Rough figures, taken from calculations and perturbed at random.

For the In_Ga–C_O complex in monoclinic gallium sesquioxide, we find the approximate HSE06 binding energy (positive if they attract) (Fermi level at mid-gap) to be -0.3 eV.
Method: approximate r²SCAN; property: binding energy (positive if they attract) (Ge_Zr(-2) + v_O(+2) → Ge_Zr–v_O(0)); structure: the V_O–Ge_Zr complex in baddeleyite (zirconium(IV) oxide); value: 2.18 eV.
Our approximate PBE0 estimate of the binding energy (positive if they attract) (N_O(-1) + Na_i(-1) → N_O–Na_i(-2)) for the Na_i–N_O complex in alpha-quartz silicon(IV) oxide (P3221, #154) (remark: the host may rearrange around N_O–Na_i(-2); some electrons of N_O–Na_i(-2) may be the host's own; the host may rearrange around Na_i(-1)) is about 0.0 eV.
What does approximate HSE06 give for the binding energy (positive if they attract) (Fermi level at the conduction band's bottom) of the H_i–Si_B complex in cubic boron monoarsenide? about 0.94 eV.
Our approximate HSE06 estimate of the binding energy (positive if they attract) (Fermi level at the host's own trapped hole's level) for the S_O–Ba_Hf complex in monoclinic hafnium(IV) oxide (remark: Ba_Hf–S_O(+4) may not be converged; the host may rearrange around Ba_Hf(+1); a lower state of Ba_Hf(+1) may be missing; S_O(+8) may not be converged) is 0.90 eV.
Evaluating the binding energy (positive if they attract) (N_O(+2) + Si_Y(+1) → N_O–Si_Y(+3)) for the Si_Y–N_O complex in cubic yttrium sesquioxide with approximate HSE06 gives about 1.81 eV.
With exchange and correlation described by approximate HSE06, the binding energy (positive if they attract) (B_Si(-1) + Ge_Si(-1) + e⁻ → B_Si–Ge_Si(-3)) for the Ge_Si–B_Si complex in alpha-quartz silicon(IV) oxide (P3221, #154) (remark: the host may rearrange around B_Si–Ge_Si(-3); some electrons of B_Si–Ge_Si(-3) may be the host's own; B_Si–Ge_Si(-3) may not be converged) is 1.05 eV.
Applied to the O_N–B_Si complex in sinoite (disilicon dinitride oxide), approximate HSE06 gives the binding energy (positive if they attract) (Fermi level at the valence band's top) as 0.94 eV.
Approximate HSE06 binding energy (positive if they attract) (Fermi level at mid-gap) for the Zn_In–Al_In complex in bixbyite diindium trioxide: -0.30 eV.
Our approximate HSE06 estimate of the binding energy (positive if they attract) (Cl_O(+1) + Li_Ga(-2) → Cl_O–Li_Ga(-1)) for the Li_Ga–Cl_O complex in β-gallium sesquioxide is about 1.92 eV.
The approximate HSE06 result for the binding energy (positive if they attract) (C_O(-2) + v_O(+1) → C_O–v_O(-1)) of the V_O–C_O complex in monoclinic hafnium(IV) oxide (P21/c, #14) is 1.10 eV.
For the binding energy (positive if they attract) (H_i(-1) + O_i(-2) → H_i–O_i(-3)) for the O_i–H_i complex in hexagonal lanthanum sesquioxide (P-3m1, #164) (remark: the host may rearrange around H_i–O_i(-3); H_i–O_i(-3) may not be converged), the approximate PBE0 value is 0.3 eV.
